compound  symmetry  system  theory  remark  result
InNb₄Zr  Pm3̄m  -  ML-r2SCAN  -  absorption cross section per unit volume of a small sphere in water from 700 to 1350 nm 4.06 μm²/μm³
AsO₅VZn  Pnma  point defect Oᵢ, in the growth regime where the defect forms most readily  ML-r²SCAN with HSE06 band edges  further charges may be stable  ΔEf(q = 0) with the Fermi energy at the VBM 2.43 eV
CeHO₅S  I4₁/amd  -  ML-r²SCANh  -  energy of the lowest non-ferromagnetic order relative to the ferromagnetic state 1 meV per magnetic atom
Ca2Pd7InP3  I-4m2  -  ML-r2SCAN  -  hyperbolic bandwidth 0.000 eV
Ag₃Ni₇Pt₁₄  R3  -  ML-r2SCAN  -  elastic constant C12 168 GPa
Mg₃Ta₉Zn₂  C2  -  ML-r2SCAN  -  VLT (10 nm film) 21.9 %
C₁₃H₁₃F₃O₃S  Cc  -  ML-r²SCAN + spin-orbit coupling  -  spin splitting ΔEVB 0.01 meV
amorphous Ti58Al21Si21 oxide  -  -  ML-r²SCAN+rVV10  a learned potential made the glass  average cation coordination number 4.93